Surrogate-model predictions (not simulated directly)

1. CoNi13 [C2/m, No. 12], neutral cobalt vacancy defect (VCo), in the cobalt-rich limit: ML-r²SCAN defect formation energy 1.62 eV
2. C5O6 [P21/c, No. 14], neutral oxygen vacancy defect (VO), in the oxygen-rich limit: ML-r2SCAN+rVV10 defect formation energy 2.96 eV
3. MgN3Ta2 [P63/mcm, No. 193], neutral nitrogen vacancy defect (VN), in the nitrogen-rich limit: ML-r²SCAN defect formation energy 3.92 eV
4. CoGeLiZr [F-43m, No. 216], neutral cobalt vacancy defect (VCo), in the cobalt-rich limit: ML-r²SCAN defect formation energy 1.32 eV
5. Lu2O6W [P321, No. 150], neutral oxygen vacancy defect (VO), in the oxygen-rich limit: ML-r²SCAN defect formation energy 5.89 eV
6. Ca2HgN [P63/mmc], neutral N vacancy, N-rich: ML-r2SCANh defect formation energy 1.86 eV
7. ScZr2N3 [C2/m], neutral N vacancy, N-rich: ML-r²SCAN defect formation energy 4.03 eV
8. Al16Y7Zr6 [Fm-3m, No. 225], neutral aluminum vacancy defect (VAl), in the aluminum-rich limit: ML-r²SCAN defect formation energy 1.94 eV
9. MgNiSi [Pnma, No. 62], neutral silicon vacancy defect (VSi), in the silicon-rich limit: ML-r²SCAN defect formation energy 2.08 eV
10. Ag4O4STe [P213, No. 198], neutral oxygen vacancy defect (VO), in the oxygen-rich limit: ML-r²SCAN defect formation energy 2.44 eV
11. CNV2 [P63/mmc, No. 194], neutral nitrogen vacancy defect (Va_N), in the nitrogen-rich limit: ML-r²SCAN defect formation energy 2.03 eV
12. Al2N3Sc [Cmc21, No. 36], neutral nitrogen vacancy defect (VN), in the nitrogen-rich limit: ML-PBEsol defect formation energy 4.79 eV